Estimated by a model fitted to DFT

ML-HSE06 gives Fe_i carrying total charge 0 in SnO2 [P42/mnm] (rutile) a kinetic barrier to long-range diffusion of 0.35 eV. ML-r2SCAN gives O hopping via vacancies in TiN [Fm-3m] (rock-salt, on Ti's site, paired with a vacancy of Ti) a migration enthalpy of 4.23 eV.